Estimates for ideal, clean interfaces

PrN (100) (Fm-3m)/BiOF (001) (P4/nmm) junction | surrogate r2SCAN+rVV10 | interfacial work of separation: 1.13 J m-2
Tc (10-10) (P63/mmc)/InGaSb2 (100) (P-4m2) [zincblende (110)] junction | surrogate r2SCAN+rVV10 (remark: this method failed a lab check: work of separation) | interfacial work of separation: 2.35 J m-2
Cd (0001) (P63/mmc)/Pd20Te7 (11-20) (R-3) junction | surrogate r2SCAN+rVV10 | interfacial work of separation: 1.81 J m-2
Ba2TiSi2O8 (100) (P4bm)/BN (0001) (P63/mmc) junction | surrogate r2SCAN+rVV10 | interfacial work of separation: 0.38 J m-2
P42/mnm RuO2(100) on Fm-3m PtIn2(110) | surrogate r2SCAN+rVV10 | interfacial work of separation: 1.71 J m-2
Nb2GaC (0001) (P63/mmc)/CdSiAs2 (110) (I-42d) junction | surrogate r2SCAN+rVV10 (remark: this method failed a lab check: work of separation) | interfacial work of separation: 3.14 J m-2
CoSn2 (101) (I4/mcm)/IrO2 (110) (P42/mnm) junction | surrogate r2SCAN+rVV10 | interfacial work of separation: 2.08 J m-2
TiRe (111) (Pm-3m)/LaGa2 (0001) (P6/mmm) junction | surrogate r2SCAN+rVV10 | interfacial work of separation: 4.77 J m-2
SnSe2 (0001) (P-3m1)/ZnS (110) (F-43m) junction | surrogate r2SCAN+rVV10 | interfacial work of separation: 0.21 J m-2
Hf (0001) (P63/mmc)/Nb5Te4 (110) (I4/m) junction | surrogate r2SCAN+rVV10 | interfacial work of separation: 2.29 J m-2
NiMnSb (110) (F-43m)/BiInO3 (100) (Pna21) junction | surrogate r2SCAN+rVV10 (remark: this method failed a lab check: work of separation) | interfacial work of separation: 2 J m-2
Pt-terminated PtCoO2 (0001) covered by Au (001) | surrogate r2SCAN+rVV10 (remark: this method has passed no lab check, and failed one on pairs that react) | interfacial work of separation: 3.96 J m-2
Rh2P (100) (Fm-3m)/ZnGa2Se4 (100) (I-4) junction | surrogate r2SCAN+rVV10 (remark: this method failed a lab check: work of separation) | interfacial work of separation: 2.19 J m-2
TaN (10-10) (P-6m2)/NbN (100) (Fm-3m) junction | surrogate r2SCAN+rVV10 | interfacial work of separation: 2.05 J m-2
Fm-3m Cu(110) on P63/mmc MoTe2(0001) | surrogate r2SCAN+rVV10 (remark: this method failed a lab check: work of separation) | interfacial work of separation: 1.09 J m-2
baddeleyite-structured HfO2 (001) covered by Hf (0001) | surrogate r2SCAN+rVV10 (remark: this method failed a lab check: a work of adhesion's change between two substrates) | interfacial work of separation: 2.63 J m-2
InTe (110) (Fm-3m)/TiGa3 (001) (I4/mmm) junction | surrogate r2SCAN+rVV10 | interfacial work of separation: 1.49 J m-2
Hf (0001) (P63/mmc)/B13C2 (01-15) (R-3m) junction | surrogate r2SCAN+rVV10 | interfacial work of separation: 5.21 J m-2
NbO (100) (Pm-3m)/V8N (100) (P42/mnm) junction | surrogate r2SCAN+rVV10 | interfacial work of separation: 4.76 J m-2
VP (10-10) (P63/mmc)/NaScO2 (10-14) (R-3m) junction | surrogate r2SCAN+rVV10 (remark: this method failed a lab check: work of separation) | interfacial work of separation: 0.52 J m-2
Mo5Si3 (101) covered by Ir (001) | surrogate r2SCAN+rVV10 (remark: this method has passed no lab check, and failed one on pairs that react) | interfacial work of separation: 5.45 J m-2
P-3m1 Ta2C(0001) on Fm-3m Al(110) | surrogate r2SCAN+rVV10 | interfacial work of separation: 3.86 J m-2
BaPd (111) (Cmcm)/Si (100) (Fd-3m) junction | surrogate r2SCAN+rVV10 (remark: this method failed a lab check: work of separation) | interfacial work of separation: 2.05 J m-2
DyH2 (111) (Fm-3m)/K2S3 (110) (Cmc21) junction | surrogate r2SCAN+rVV10 (remark: this method failed a lab check: work of separation) | interfacial work of separation: 0.95 J m-2